Machine-learning estimates, not calculations

The Lu-Cr pair (Lu_Hf–Cr_i) in HfO2 (Pca21) was studied in surrogate HSE06, where its association energy (n-type limit, EF = Ec, positive if bound) equals -0.17 eV. Interstitial Li next to interstitial N in β-Ga2O3 (C2/m) was studied in ML-HSE06, where its association energy (neutral defects, positive if bound) equals 2.32 eV.